Estimates for ideal, clean interfaces

## Cmcm HfTe5(010) on R-3m Th3N4(0001)
ML-r2SCAN+rVV10 results
remark: this method failed a lab check: work of separation
work of separation: 0.5 J/m²

## Mo2N(100) grown on SrHg(110)
ML-r2SCAN+rVV10 results
work of separation: 1.9 J/m²